interface of Al₀.₇₅Ga₀.₂₅As₀.₈₇₅P₀.₁₂₅ with Al₀.₃₁₂₅Ga₀.₆₈₇₅P₀.₆₂₅Sb₀.₃₇₅ on a (110) Ge substrate / ML-HSE06+SOC (remark: this method failed a lab check) / band offset VBM(Al₀.₇₅Ga₀.₂₅As₀.₈₇₅P₀.₁₂₅) − VBM(Al₀.₃₁₂₅Ga₀.₆₈₇₅P₀.₆₂₅Sb₀.₃₇₅): -0.64 eV
AlAs0.5Sb0.5/InP on GaAs(001) / ML-HSE06+SOC (remark: this method failed a lab check) / band offset VBM(AlAs₀.₅Sb₀.₅) − VBM(InP): 0.53 eV